Throughout this document, values are a machine-learned model's estimates of what the named functional would produce, not calculations or measurements. Some random noise has been added.

Entry for the Cu_i defect added to a single GaV defect in Si-I (remark: all defects neutral): surrogate HSE06 incremental interstitial binding energy = 3.9 eV.
The association energy (neutral defects, energy cost of separating the pair) for a complex of the W interstitial and a Br-for-F substitution in fluorite CaF₂, according to surrogate HSE06, is -0.4 eV.
Applied to the nickel interstitial at the interface of silicon(001) with an overlayer of LaCu2 (remark: an idealized interface), surrogate r2SCAN gives the solute segregation energy (energy with the dopant at its preferred interface site less that with it in the semiconductor) as about -2.1 eV.
Going by surrogate HSE06, the binding energy (energy released on pairing) for neutral defects for the Pd–Sn complex (Pd_i–Sn_Ca) in cubic calcium fluoride should be about 1.75 eV.
The E_b (neutral pair from neutral constituents, positive = bound) for the N_Ge–Ruᵢ pair in diamond-cubic Ge (Fd3̄m), according to surrogate HSE06, is about 1.9 eV.
With surrogate r2SCAN, the bulk-to-interface segregation energy for beryllium on the Ge sublattice at the boundary between germanium(110) and a film of beryllium (remark: an idealized interface) is about -1.08 eV.
